Surrogate-model predictions

ML-DFT-HSE06 run on zinc blende SiGe (space group F-43m), As–Ba complex (AsGe–BaGe), ordered arrangement of the alloy atoms finished: binding energy (positive if they attract) (As_Ge(+1) + Ba_Ge(-2) → As_Ge–Ba_Ge(-1)) = 0.84 eV
surrogate DFT-HSE06 run on AlN, S–Cl complex (S_N–Cl_i) finished: binding energy (positive if they attract) (Fermi level at the conduction band's bottom) = 0.54 eV
ML-estimated DFT-HSE06 run on c-BN, Be–Li complex (Be_B–Li_i) finished: binding energy (positive if they attract) (between neutral defects) = 6.94 eV
surrogate DFT-HSE06 run on romarchite (SnO), complex of a rhenium dopant on a tin site and an arsenic dopant on an oxygen site finished: binding energy (positive if they attract) (As_O(-1) + Re_Sn(+3) → As_O–Re_Sn(+2)) = 1.19 eV
estimated DFT-HSE06 run on m-ZrO2, Ga–Nb complex (GaO–NbZr) finished: binding energy (positive if they attract) (Ga_O(0) + Nb_Zr(+1) → Ga_O–Nb_Zr(+1)) = 0.85 eV
surrogate DFT-HSE06 run on o-HfO2 (space group Pca2_1), W–Cu complex (W_Hf–Cu_i) finished: binding energy (positive if they attract) (W_Hf(-6) + Cu_i(-1) → W_Hf–Cu_i(-7)) = 0.33 eV
ML-DFT-HSE06 run on α-Al2O3 (space group R-3c), Ca–Be complex (Ca_Al–Be_i) finished: binding energy (positive if they attract) (Ca_Al(0) + Be_i(+2) → Ca_Al–Be_i(+2)) = 0.53 eV
ML-DFT-HSE06 run on HfZrO4 (space group Pc), As–Y complex (AsO–YHf), ordered arrangement of the alloy atoms finished: binding energy (positive if they attract) (As_O(-1) + Y_Hf(-1) → As_O–Y_Hf(-2)) = -0.2 eV
ML-estimated DFT-HSE06 run on GaAs, Cu–K complex (Cu_i–K_i) finished: binding energy (positive if they attract) (Cu_i(-1) + K_i(+1) → Cu_i–K_i(0)) = 0.59 eV
estimated DFT-HSE06 run on ZnO, Mn–vacancy complex (MnZn–VZn) finished: binding energy (positive if they attract) (Mn_Zn(0) + v_Zn(-2) → Mn_Zn–v_Zn(-2)) = 0.18 eV
estimated DFT-HSE06 run on zircon-type ZrSiO4, Al–As complex (AlSi–AsO) finished: binding energy (positive if they attract) (Al_Si(+1) + As_O(+5) → Al_Si–As_O(+6)) = 3.03 eV
ML-predicted DFT-HSE06 run on molybdenite (MoS2) (space group P6_3/mmc), Ni–O complex (Ni_i–O_i) finished: binding energy (positive if they attract) (Ni_i(0) + O_i(0) → Ni_i–O_i(0)) = 0.18 eV
ML-DFT-HSE06 run on beta-Ga2O3, Ca–vacancy complex (CaGa–VGa) finished: binding energy (positive if they attract) (Fermi level at the host's own trapped hole's level) = 1.59 eV
ML-DFT-HSE06 run on α-quartz SiO2 (space group P3221), interstitial Li next to interstitial Li finished: binding energy (positive if they attract) (Li_i(-1) + Li_i(+1) → Li_i–Li_i(0)) = 2.42 eV
surrogate DFT-HSE06 run on α-quartz GeO2, In–N complex (InGe–NO) finished: binding energy (positive if they attract) (In_Ge(-1) + N_O(+1) → In_Ge–N_O(0)) = 1.27 eV
estimated DFT-HSE06 run on 4H-SiC, Al–F complex (Al_Si–F_i) finished: binding energy (positive if they attract) (Fermi level at the conduction band's bottom) = -0.27 eV
estimated DFT-HSE06 run on InGaZnO4 (space group P2/m), Ag–Si complex (AgIn–SiIn), ordered arrangement of the alloy atoms finished: binding energy (positive if they attract) (Ag_In(0) + Si_In(+1) → Ag_In–Si_In(+1)) = 0.53 eV
ML-DFT-HSE06 run on CuAu-I ordered InGaAs2 (space group P-4m2), F on As's site next to S on As's site, an ordered alloy finished: binding energy (positive if they attract) (F_As(+2) + S_As(+1) → F_As–S_As(+3)) = -0.33 eV
ML-DFT-HSE06 run on C (space group Fd-3m), B on C's site next to Si on C's site finished: binding energy (positive if they attract) (B_C(-1) + Si_C(0) + 2 h⁺ → B_C–Si_C(+1)) = 0.58 eV
ML-predicted DFT-HSE06 run on GaN, Cd–C complex (Cd_Ga–C_i) finished: binding energy (positive if they attract) (Cd_Ga(-1) + C_i(+1) → Cd_Ga–C_i(0)) = 0.98 eV
ML-estimated DFT-HSE06 run on Si, In–Sr complex (InSi–SrSi) finished: binding energy (positive if they attract) (In_Si(0) + Sr_Si(+1) → In_Si–Sr_Si(+1)) = 1.67 eV
surrogate DFT-HSE06 run on ZnTe, K–Ni complex (K_i–Ni_i) finished: binding energy (positive if they attract) (Fermi level at the valence band's top) = -0.51 eV
ML-predicted DFT-HSE06 run on cubic CeO2, P–Cr complex (P_O–Cr_i) finished: binding energy (positive if they attract) (P_O(0) + Cr_i(+2) → P_O–Cr_i(+2)) = 1.31 eV
ML-predicted DFT-HSE06 run on cubic In2O3, defect pair of an O-site vacancy and an interstitial vanadium atom finished: binding energy (positive if they attract) (v_O(+2) + vanadium_i(+3) → v_O–vanadium_i(+5)) = -1.62 eV
estimated DFT-HSE06 run on tetragonal rutile SnO2, As–vacancy complex (AsO–VO) finished: binding energy (positive if they attract) (Fermi level at the valence band's top) = -2.23 eV
estimated DFT-HSE06 run on cubic Y2O3 (space group Ia-3), Al on Y's site next to Ga on Y's site finished: binding energy (positive if they attract) (Al_Y(0) + Ga_Y(-2) → Al_Y–Ga_Y(-2)) = 0.49 eV
estimated DFT-HSE06 run on GaP, Se–vacancy complex (SeP–VP) finished: binding energy (positive if they attract) (Se_P(+1) + v_P(+1) → Se_P–v_P(+2)) = -0.11 eV
estimated DFT-HSE06 run on wurtzite BeO, Ga–Li complex (Ga_Be–Li_i) finished: binding energy (positive if they attract) (Ga_Be(+1) + Li_i(+1) → Ga_Be–Li_i(+2)) = -0.87 eV
ML-DFT-HSE06 run on tetragonal SrTiO3 (space group I4/mcm), S on O's site next to interstitial Cu finished: binding energy (positive if they attract) (S_O(+2) + Cu_i(+2) → S_O–Cu_i(+4)) = 0.06 eV
ML-estimated DFT-HSE06 run on GaSb, Br–Sc complex (BrSb–ScGa) finished: binding energy (positive if they attract) (Br_Sb(+2) + Sc_Ga(0) → Br_Sb–Sc_Ga(+2)) = 0.37 eV